Estimates, from a fitted model

compound | ML-estimated electron effective mass [m0]
Ca2H3I: 0.72
monoclinic BiI0.92Br0.08 (No. 12): 0.183
monoclinic BrF (bromine(I) fluoride) (No. 12): 1.72
Al0.05In0.95GaP2: 0.111
Sm(SnS2)3: 0.60
orthorhombic Bi6I7 (No. 58): 0.203
Zn0.9Fe0.1S: 1.29
Ba3SO2: 0.54